Estimated by a model fitted to DFT

compound	theory	remark	work of separation [J/m²]
hexagonal TaS₂(0001) on a cubic K₃OI(100) substrate	estimated r²SCAN+rVV10	this method failed a lab check: work of separation	0.79
orthorhombic Cu₂SnTe₃(010) on a cubic DyNiSb(110) substrate	estimated r²SCAN+rVV10	this method failed a lab check: work of separation	1.43
Ni(111) bonded to MgSiN₂(100)	estimated r²SCAN+rVV10	this method failed its lab check	2.39
P63/mmc Ti3Al(10-10) on P63/mmc C(0001)	estimated r²SCAN+rVV10	-	1.44